Surrogate-model predictions

HfSiO4 (100)/Pb (001) interface / estimated r²SCAN+rVV10 (remark: this method failed a lab check: a work of adhesion's change between two substrates) / interface separation energy: 0.42 J/m2
I4/mcm Hf2Ge(112) on P-3m1 BaMg2Sb2(0001) / estimated r²SCAN+rVV10 (remark: this method failed a lab check: work of separation) / work of separation per unit area: 1.58 J/m2
TeO2 (110)/ZrSe2 (0001) junction / estimated r²SCAN+rVV10 / work of separation per unit area: 0.27 J/m2
Pnma NdRhO3(011) on Fdd2 PdF4(100) / estimated r²SCAN+rVV10 / work of separation per unit area: 3.42 J/m2
LaB6 (111)/VTc (100) junction / estimated r²SCAN+rVV10 / work of separation per unit area: 3.31 J/m2
hexagonal La (0001)/Nb2C (201) junction / estimated r²SCAN+rVV10 / work of separation per unit area: 3.19 J/m2
Al6Ge5 (10-11)/MnTiO3 (01-12) junction / estimated r²SCAN+rVV10 / work of separation per unit area: 1.65 J/m2
Ni3Sn4 (100)/AlF3 (01-12) junction / estimated r²SCAN+rVV10 (remark: this method failed a lab check: work of separation) / work of separation per unit area: 0.5 J/m2